compound, symmetry, theory, result
cesium titanium selenide (Cs2TiSe3), "C2/m, monoclinic", ML-r2SCAN+rVV10, hole mass 2.07 m_e
TlPu(AsO4)2, "P-3, trigonal", ML-r2SCAN, hole mass 9.3 m_e
Ba5H14C5NO2, "P21/c, monoclinic", ML-r2SCAN+rVV10, hole mass 7.1 m_e
Si5H8N6OS2, P-1, ML-r2SCAN+rVV10, hole mass 5.5 m_e
Sr3H5Cl, "Pccm, orthorhombic", ML-r2SCAN, hole mass 1.07 m_e
Cs4K2ReOs2Br18, "P4/mnc, tetragonal", ML-r2SCAN+rVV10, hole mass 5.1 m_e
ZrSi2O6, P-3m1, ML-r2SCAN, hole mass 2.15 m_e
barium rhodium tantalum oxide (Ba2RhTaO6), "Fm-3m, cubic", ML-r2SCAN, hole mass 2.68 m_e
FrAlGe2O6, "C2/c, monoclinic", ML-r2SCAN, hole mass 5.1 m_e
PbBiHfO4Br, "P21/c, monoclinic", "ML-r2SCAN+rVV10, averaged at 300 K", mean hole mass 1.49 mₑ
hafnium thorium titanium oxide (Hf3Th5Ti2O20), "R3, rhombohedral", ML-r2SCAN, hole mass 3.5 m_e
OsAsS, "P21/c, monoclinic", "ML-HSE06 with spin-orbit coupling where it matters, averaged at 300 K, over all directions", mean hole mass in HSE06 0.98 mₑ
K9Ge3Mo4F30, Cm, ML-r2SCAN+U, hole mass 22.4 m_e
C9H25NOPbSi2, "P-1, triclinic", ML-r2SCAN+rVV10, hole mass 6.7 m_e
H14C20N2O5, "P1, triclinic", ML-r2SCAN+rVV10, hole mass 8.2 m_e
Sr5Ca3Mn5Ti3O24, "P1, triclinic", ML-r2SCAN+U, hole mass 2.44 m_e
barium rhodium thallium selenide (BaRhTlSe3), "P1, triclinic", ML-r2SCAN+rVV10, hole mass 1.43 m_e
TlOsH2Cl8, P-1, ML-r2SCAN+rVV10, hole mass 4.2 m_e
Sm2BeTeO3, "P-1, triclinic", ML-r2SCAN, hole mass 0.65 m_e
ScY3Te6, P21/m, ML-r2SCAN+rVV10, hole mass 0.46 m_e
Co2(CO3)Cl2, "P21/m, monoclinic", ML-r2SCAN+U+rVV10, hole mass 5.7 m_e
barium silver plutonium chloride (BaAg2PuCl8), "P-1, triclinic", ML-r2SCAN+rVV10, hole mass 3.8 m_e
lithium manganese hafnium oxide (Li2MnHfO4), "I-4m2, tetragonal", ML-r2SCAN+U, hole mass 2.63 m_e
MnSnO3, R-3, "ML-HSE06 with spin-orbit coupling where it matters, averaged at 300 K, over all directions", mean hole mass in HSE06 4.1 mₑ